Estimates from a network trained on simulations for materials that may not exist (not simulated directly)

We ran ML-r2SCAN on PdK2Cl2F2 in Cmce, No. 64 and found that its hole mass is 4.7 m_e.